These calculated values have been blurred a little, so none is exact.

Approximate HSE06+SOC predicts the change in n-type Schottky barrier height for sample 14 of the contact of amorphous Ti0.50Si0.50 on silicon with Si replaced by Sb at plane 2, site 1 (4 Si neighbours) to be 0.0 eV.
Approximate DFT (r2SCAN) | an aluminum–vacancy defect pair (Al_{Zn}–V_{Zn}) in InGaZnO4 (P2/m, no. 10, ordered alloy structure) | relative energy of the most stable configuration found at 4.68 Å separation (q = -1, closest pair set to zero) | about 0.42 eV
Q: What is the approximate PBE0 ε(2+/1+) − Ev for a chlorine–zinc defect pair (Cl_{O}–Zn_{Ga}) in beta-Ga2O3? A: 0.80 eV.
The Ec − ε(1+/1−) for a sulfur–copper defect pair (S_{O}–Cu_{i}) in baddeleyite-type HfO2 (remark: a level of S_O–Cu_i may be missing), according to approximate hybrid DFT (HSE06), is 0.95 eV.
Approximate hybrid DFT (HSE06) puts the energy barrier for three-dimensional migration for diffusion of interstitial argon in rhombohedral LaAlO3 (q = 0) at about 0.9 eV.
Note on the Ge/Si(001) heterojunction with H incorporated interstitially at the interface (sheet concentration of 1.69×10¹⁴ atoms/cm²): segregation energy relative to bulk silicon with approximate DFT (r2SCAN) is -0.01 eV.
Based on approximate r2SCAN (Ansatz, relaxing), the segregation energy per defect for the C-decorated Ru (10-13) grain boundary (interstitial site 1 + loose substitutional site) is estimated at about -0.4 eV.
Within approximate DFT (r2SCAN), the unrelaxed work of adhesion for ZrO2 covered by largely disordered La, with 7 O/nm² at the interface (remark: a learned potential made the glass) comes to about 4.27 J/m².
In this work, the W_sep for P63/mmc BN(0001) on Fd-3m C(111) at the approximate r2SCAN+rVV10 level is 1.72 J/m².
As for a magnesium–copper defect pair (Mg_{Al}–Cu_{i}) in sapphire (Al2O3) (remark: Mg_Al–Cu_i can rearrange into a lower defect), the Eb for Mg_{Al}′ + Cu_{i}^•• → (Mg_{Al}–Cu_{i})^• (positive = bound) with approximate hybrid DFT (HSE06) comes out at 1.4 eV.
